Predictions of a model fitted to DFT for possibly hypothetical materials:

A (10-13) slab of trigonal As1 Ge1 P1 Si1 in P3m1 (from the bulk band edges) was studied in ML-DFT-HSE06, where its ionization energy equals 5.10 eV.
A (11-20) slab of rhombohedral Cd1 In4 P4 Se1 in R3m (from the bulk band edges) was studied in ML-r2SCAN+rVV10, where its ionization energy equals 5.42 eV.
A (20-1) slab of monoclinic InVO4 (indium vanadate) in C2/m (from the bulk band edges) was studied in ML-DFT-HSE06, where its ionization energy equals 8.09 eV.
Within ML-DFT-HSE06, a (100) slab of tetragonal K1 O4 Rb2 Re1 in I-4 (from the bulk band edges) is found to have an ionization energy of 3.48 eV.